Estimated by a model fitted to DFT

Task: estimate the ML-predicted r²SCAN+rVV10 result for ScPt$_3$(110) (Pm$\bar{3}$m) with an YRh$_2$(100) (Fd$\bar{3}$m) overlayer.
Answer: work of separation 4.17 J/m²